Estimates from a network trained on simulations for real and hypothetical materials (not calculations):

With ML-r2SCAN meta-GGA, we obtain for HfSc4Ru in C2/m an interband ε2 (0.75 eV) of 40.7.
With ML-r²SCAN+rVV10, we obtain for SnTaS₃ in Pnma an interband ε2 (0.75 eV) of 6.4.
With ML-r2SCAN meta-GGA, we obtain for YFe2P4 in P-3m1 an interband ε2 (0.75 eV) of 22.8.
Calculations on Ge₂Pd₆Rh in P4/m with ML-r2SCAN meta-GGA yield an interband ε2 (0.75 eV) of 54.